Neural-network predictions for possibly hypothetical materials (not first-principles results).

Task: estimate the ML-r2SCAN result for Si(111) covered by Mg5Ga2, with interfacial S.
Answer: interfacial energy 0.00 J m⁻²